Predictions of a model fitted to DFT for real and hypothetical materials

ML-r2SCAN predicts that RuRhSi (space group Pnma) has an elastic constant (C11) of 375 GPa. ML-r2SCAN gives LaEr2S4 (space group Cmcm) an elastic constant (C11) of 146 GPa. ML-r2SCAN+rVV10 gives LiSc2S3 (space group No. 164) an elastic constant (C11) of 153 GPa. ML-r2SCAN+rVV10 gives C16H15N3S2 (space group No. 2) an elastic constant (C11) of 17 GPa. ML-r2SCAN predicts that BaCu6Te6O (space group Pmmn) has an elastic constant (C11) of 88 GPa. ML-r2SCAN+rVV10 gives CoZnTe4 (space group No. 10) an elastic constant (C11) of 73 GPa. ML-r2SCAN+rVV10 predicts that VN2 (space group No. 160) has an elastic constant (C11) of 550 GPa. ML-r2SCAN predicts that AgCoCr4Al2 (space group No. 123) has an elastic constant (C11) of 215 GPa. ML-r2SCAN predicts that LaY2Ag3O6 (space group No. 62) has an elastic constant (C11) of 154 GPa. ML-r2SCAN predicts that InZr4O2I (space group No. 121) has an elastic constant (C11) of 164 GPa. ML-r2SCAN gives Y4Pd2FeAu (space group R-3m) an elastic constant (C11) of 128 GPa. ML-r2SCAN gives Fe5Nb2Co6 (space group R-3m) an elastic constant (C11) of 318 GPa. ML-r2SCAN predicts that BaGe5AsPt6Rh2 (space group No. 123) has an elastic constant (C11) of 237 GPa. ML-r2SCAN gives Ca3Pt2P3 (space group No. 63) an elastic constant (C11) of 150 GPa. ML-r2SCAN+rVV10 gives F2PSe (space group R-3m) an elastic constant (C11) of 48 GPa. ML-r2SCAN predicts that ZrHgNi2 (space group No. 129) has an elastic constant (C11) of 189 GPa. ML-r2SCAN gives Cs3RbBe2O4 (space group No. 64) an elastic constant (C11) of 59 GPa. ML-r2SCAN gives Ta21Al7Ge2Pt6 (space group No. 162) an elastic constant (C11) of 352 GPa. ML-r2SCAN gives Sr2Hf3O8 (space group P-1) an elastic constant (C11) of 202 GPa. ML-r2SCAN predicts that HoCo6Ge6 (space group No. 191) has an elastic constant (C11) of 314 GPa. ML-r2SCAN+rVV10 gives BaTi10Sb2P4 (space group P-3m1) an elastic constant (C11) of 202 GPa. ML-r2SCAN+U predicts that Cu6InO8 (space group No. 12) has an elastic constant (C11) of 205 GPa. ML-r2SCAN predicts that La2Si5Ag5 (space group No. 47) has an elastic constant (C11) of 149 GPa. ML-r2SCAN predicts that Ba2SrCr2Au2 (space group No. 13) has an elastic constant (C11) of 48 GPa.